Estimates for ideal, clean interfaces

{"compound": "ScSi(111) on a Nb(100) substrate", "method": "estimated r²SCAN+rVV10", "ideal work of separation (W_sep) [J/m²]": 3.23}
{"compound": "Ni3C(10-14) on a Sc5Si3(10-10) substrate", "method": "estimated r²SCAN+rVV10", "ideal work of separation (W_sep) [J/m²]": 4.34}
{"compound": "Pm-3n Nb3Ge(100) on R-3c LaAlO3(01-12)", "method": "estimated r²SCAN+rVV10", "remark": "this method failed a lab check: work of separation", "ideal work of separation (W_sep) [J/m²]": 2.63}
{"compound": "Zr5Te4(100) on a Cr3C(011) substrate", "method": "estimated r²SCAN+rVV10", "ideal work of separation (W_sep) [J/m²]": 2.12}